Estimated by a model fitted to DFT

HfO<sub>2</sub> [Pca2<sub>1</sub>], La substituting for Hf neighboring a K interstitial | surrogate HSE06 hybrid DFT | E<sub>b</sub> (positive = bound) for Fermi level in the middle of the gap 0.36 eV
ZnO [P6<sub>3</sub>mc], diffusion of the Si<sub>Zn</sub>-Vac<sub>Zn</sub> complex, wurtzite, q = -2 | surrogate r2SCAN meta-GGA | migration barrier 1.87 eV